Surrogate-model predictions

crystal & theory & remark & work of separation [J m-2] \\
\hline
Cr$_3$C(010) grown on Ge$_2$As$_2$Te$_5$(0001) & surrogate r²SCAN+rVV10 & this method failed a lab check: work of separation & 2.63 \\
Sb$_2$Te(0001) grown on MoO$_3$(100) & surrogate r²SCAN+rVV10 & this method failed a lab check: work of separation & 0.36 \\
R-3m B13C2(0001) on Pm-3m ScPd3(111) & surrogate r²SCAN+rVV10 & - & 4.17 \\
Ta$_3$Al$_2$C(100) grown on FeNi$_3$(100) & surrogate r²SCAN+rVV10 & - & 4.6 \\
LiPb(10$\bar{1}$1) grown on Cu(100) & surrogate r²SCAN+rVV10 & - & 2.01 \\
MgSiAs$_2$(100) grown on SiC(111)B [F$\bar{4}$3m] & surrogate r²SCAN+rVV10 & - & 2.35 \\
Pd(100) grown on ErMg(100) & surrogate r²SCAN+rVV10 & - & 4.56 \\
YPt$_3$(110) grown on WC(10$\bar{1}$1) & surrogate r²SCAN+rVV10 & - & 4.31 \\
Os(0001) grown on IrGe(101) & surrogate r²SCAN+rVV10 & - & 4.17 \\
Ru(0001) grown on ZrMo$_2$(110) & surrogate r²SCAN+rVV10 & - & 5.12 \\
Cu$_2$SiS$_3$(010) grown on RbLaO$_2$(10$\bar{1}$4) & surrogate r²SCAN+rVV10 & - & 0.97 \\
FeSn(10$\bar{1}$0) grown on AuI(001) & surrogate r²SCAN+rVV10 & this method failed a lab check: work of separation & 0.47 \\
Ti$_3$Al(10$\bar{1}$0) grown on Co$_3$O$_4$(100) & surrogate r²SCAN+rVV10 & this method failed a lab check: work of separation & 6.29 \\
TaSi$_2$(0001) grown on hexagonal CdS(0001)A & surrogate r²SCAN+rVV10 & this method failed a lab check: work of separation & 1.28 \\
KBr(110) grown on ScPdSb(110) & surrogate r²SCAN+rVV10 & - & 0.89 \\
FeRh(100) grown on Ta$_2$Ni(110) & surrogate r²SCAN+rVV10 & - & 4.76 \\
CuSe$_2$(010) grown on BaZrO$_3$(110) & surrogate r²SCAN+rVV10 & this method failed a lab check: work of separation & 0.48 \\
Cu$_3$TaS$_4$(110) grown on BiO$_2$(100) & surrogate r²SCAN+rVV10 & - & 1.03 \\
Tl(10$\bar{1}$1) grown on Nb(110) & surrogate r²SCAN+rVV10 & - & 2.03 \\
Li(110) grown on FeNi$_3$(110) & surrogate r²SCAN+rVV10 & - & 2.54 \\
Zr$_5$Si$_3$(0001) grown on BaMoO$_4$(001) & surrogate r²SCAN+rVV10 & this method failed a lab check: work of separation & 1.6 \\
Y$_3$Ge$_4$(001) grown on Re(10$\bar{1}$0) & surrogate r²SCAN+rVV10 & - & 3.16 \\
Bi$_2$S$_3$(100) grown on LaGaO$_3$(001) & surrogate r²SCAN+rVV10 & - & 0.73 \\
Pnma LaInO3(100) on I4mm BaSrTi2O6(100) [perovskite (110)] & surrogate r²SCAN+rVV10 & - & 2.49 \\